Calculated results with some random noise added

According to approximate hybrid DFT (HSE06), Sr on Hf's site next to interstitial Cu in monoclinic HfO2 (space group P21/c) has a transition level above valence band (+1/0) of 1 eV. According to approximate hybrid DFT (HSE06), the (Vac_Ga + Li_Zn) complex in IGZO (space group P2/m) (compositionally ordered alloy) (remark: the host may rearrange around Li_Zn–v_Ga(+1); Li_Zn–v_Ga(0) can rearrange into a lower defect; Li_Zn–v_Ga can rearrange into a lower defect) has a transition level above valence band (+1/0) of 1.42 eV.